# Output of a DFT surrogate for real and hypothetical materials (not calculations)

Formula  Space group  Functional  Rigidity modulus [GPa]
Nb2Ni3Pb3Na4O16  C2/m  ML-r²SCAN+U  43.5